Surrogate-model predictions

According to ML-estimated r2SCAN+rVV10, B2 SmRh(100) on top of rhombohedral KYS2(0001) (remark: this method failed a lab check: work of separation) has a work of interfacial separation of 0.78 J m-2. At the ML-estimated r2SCAN+rVV10 level, CuAu-I-type MnPt(101) on top of cubic LaMg(100) shows a work of interfacial separation of 2.65 J m-2.